Machine-learning estimates, not calculations

Task: estimate the ML-predicted HSE06 result for the La_Hf-P_O complex in monoclinic HfO2 in P21/c.
Answer: energy released by the reaction La_Hf(-1) + P_O(-1) → La_Hf–P_O(-2) -0.11 eV

Q: What does surrogate HSE06 give for a single Ni interstitial with Li occupying one Ga site as its nearest neighbour in wurtzite GaN?
A: The neutral complex dissociation energy is 4.27 eV.

Task: estimate the ML-HSE06 result for N substituting for C beside a La atom occupying a C site in 3C-SiC.
Answer: binding energy when E_F lies at the valence band's top -0.62 eV

Task: estimate the ML-HSE06 result for a nearest-neighbor pair of Si substituting for Hf and substitutional Be on the Zr sublattice in Hf0.5Zr0.5O2 in hafnia's polar orthorhombic form, with Hf and Zr in alternate (001) planes.
Answer: Fermi-level-dependent binding energy at the host's own trapped hole's level 0.92 eV

Q: What does ML-estimated HSE06 give for Sn on Ga's site next to interstitial Ga in β-Ga2O3?
A: The energy lowering upon pairing, Sn_Ga(+1) + Ga_i(+1) → Sn_Ga–Ga_i(+2) is -0.23 eV.

Q: What does surrogate HSE06 give for a complex of substitutional fluorine on the oxygen sublattice and selenium in place of one oxygen atom in hafnon, HfSiO4?
A: The reaction energy gain for F_O(-1) + Se_O(0) → F_O–Se_O(-1) is 0.7 eV.

Task: estimate the ML-estimated HSE06 result for the 1NN complex of Ta substituting for In with the In_P substitutional defect in zinc-blende InP in F-43m.
Answer: Fermi-level-dependent binding energy at mid-gap 1.21 eV

Task: estimate the ML-predicted HSE06 result for the Li interstitial and the V_O defect on neighbouring sites in monoclinic ZrO2.
Answer: binding energy of the complex formed via v_O(0) + Li_i(+1) → v_O–Li_i(+1) 0.66 eV

Q: What does estimated HSE06 give for one Cu atom in an interstitial position and a single N interstitial on neighbouring sites in zircon (ZrSiO4)?
A: The defect-pair binding energy for Cu_i(+1) + N_i(-2) → Cu_i–N_i(-1) is 1.6 eV.

Task: estimate the ML-predicted HSE06 result for an aluminum atom occupying a silicon site next to substitutional sulfur on the oxygen sublattice in sinoite (Si2N2O).
Answer: binding energy at E_F = mid-gap 0.1 eV

Task: estimate the ML-predicted HSE06 result for the Ta_Al-V_O pair in θ-Al2O3.
Answer: binding energy (attraction positive) for Ta_Al(+1) + v_O(0) → Ta_Al–v_O(+1) 1.05 eV

Task: estimate the ML-estimated HSE06 result for C occupying one Zn site next to the Al_Zn substitutional defect in B4 ZnO.
Answer: binding energy (positive if they attract) (Al_Zn(+1) + C_Zn(+2) → Al_Zn–C_Zn(+3)) -0.64 eV

Task: estimate the estimated HSE06 result for Sb on the Al sublattice next to W at a site normally held by Al in wurtzite AlN.
Answer: binding energy (positive if they attract) (Sb_Al(0) + W_Al(0) → Sb_Al–W_Al(0)) 0.85 eV

Task: estimate the surrogate HSE06 result for a nearest-neighbor pair of Ta in place of one Si atom and a B atom occupying a Si site in β-Si3N4.
Answer: binding energy for E_F pinned at the conduction band's bottom -0.59 eV

Task: estimate the surrogate HSE06 result for Te on P's site next to W on Ga's site in zinc-blende GaP.
Answer: binding energy with the Fermi level at the conduction band's bottom 0.85 eV

Q: What does ML-estimated HSE06 give for the C interstitial and Sb on the Ge sublattice side by side in α-Ge?
A: The charge-neutral pair binding energy is 0.56 eV.

Task: estimate the estimated HSE06 result for a N_i interstitial paired with a Ni_i interstitial in 2H-WS2.
Answer: binding energy of the pair in charge state 0 0.82 eV

Task: estimate the ML-HSE06 result for interstitial Cu next to interstitial K in α-quartz SiO2.
Answer: defect-pair binding energy for Cu_i(+2) + K_i(+1) → Cu_i–K_i(+3) -1.35 eV

Task: estimate the ML-estimated HSE06 hybrid DFT result for S on C's site next to vanadium (V, which isn't a vacancy) on C's site in C in Fd-3m.
Answer: E_b (positive means attraction) for (S_C–vanadium_C)′ formed from S_C^× + vanadium_C′ 1.9 eV

Q: What does ML-predicted HSE06 give for Ag on B's site next to a vacancy of As in c-BAs?
A: The charge-neutral pair binding energy is 3.6 eV.

Task: estimate the ML-predicted HSE06 result for F on Se's site next to Zr on W's site in 2H-WSe2.
Answer: binding energy of the -1 complex 1.78 eV

Q: What does surrogate DFT-HSE06 give for Si on Y's site next to interstitial vanadium (V, which isn't a vacancy) in cubic Y2O3 in Ia-3?
A: The association energy for Si_Y¹⁻ + vanadium_i¹⁻ → (Si_Y-vanadium_i)²⁻ (energy cost of separating the pair) is 2.2 eV.

Task: estimate the surrogate HSE06 result for the Co interstitial adjacent to N on the O sublattice in rutile GeO2.
Answer: complex binding energy with E_F at the valence band's top -1.17 eV

Q: What does estimated HSE06 give for Sc on Sn's site next to Ti on Sn's site in rutile SnO2 in P42/mnm?
A: The binding energy of the -1 complex is 0.21 eV.

Task: estimate the ML-predicted HSE06 result for the 1NN complex of N on the Si sublattice with the Pd-on-Si substitution in silicon.
Answer: complex binding energy for total charge +1 1.5 eV

Task: estimate the estimated HSE06 result for a complex of a Mg_In substitution and substitutional zirconium on the indium sublattice in InGaZnO4 in P2/m (an ordered alloy).
Answer: binding energy evaluated at the valence band's top 0.04 eV

Q: What does ML-HSE06 give for a nearest-neighbor pair of Si in place of one Ga atom and F in place of one As atom in zinc-blende GaAs?
A: The binding energy (positive if they attract) (Fermi level at the valence band's top) is -0.27 eV.

Task: estimate the ML-predicted HSE06 result for the Mo vacancy adjacent to the Zn_Mo substitutional defect in 2H-MoS2 in P63/mmc.
Answer: pair binding energy for a Fermi level at the conduction band's bottom -0.41 eV

Q: What does estimated HSE06 give for the nearest-neighbour configuration of the Cu interstitial and Hf at a site normally held by Ca in cubic CaF2?
A: The binding energy (positive if they attract) (between neutral defects) is 1.79 eV.

Task: estimate the estimated HSE06 result for Al substituting for In as a nearest neighbour of one S atom in place of a host O atom in bixbyite In2O3.
Answer: binding energy of the complex formed via Al_In(0) + S_O(+4) → Al_In–S_O(+4) 1.15 eV

Task: estimate the ML-predicted HSE06 result for a complex of a W atom occupying a Ti site and substitutional Zr on the Sr sublattice in tetragonal SrTiO3 in I4/mcm.
Answer: Fermi-level-dependent binding energy at mid-gap 0.01 eV

Task: estimate the surrogate HSE06 result for the nearest-neighbour configuration of the Nb-on-Sn substitution and P on the O sublattice in litharge-type SnO.
Answer: binding energy for Nb_Sn(+1) + P_O(-1) → Nb_Sn–P_O(0) 0.51 eV